Neural-network predictions for possibly hypothetical materials:

ML-HSE06 on a learned potential's paths run on Ca4Mg2Mo3Ni3O18 [No. 186], vacancy-mediated molybdenum self-diffusion, ion charge: 2, path: the easiest finished: activation energy for migration = 2.2 eV
ML-DFT (r2SCAN) run on AgIrO8Zr2 [No. 12] finished: B0 = 148 GPa
ML-r2SCAN+rVV10 run on Ca2Cl6LiNa [No. 146] finished: B0 = 30 GPa
ML-r2SCAN with HSE06 band edges run on AcB2K3O6 [No. 19], barium dopant on a potassium site, optimal growth conditions for forming the defect (remark: further charges may be stable) finished: formation energy ΔEf with the Fermi level at the center of the bandgap = -0.6 eV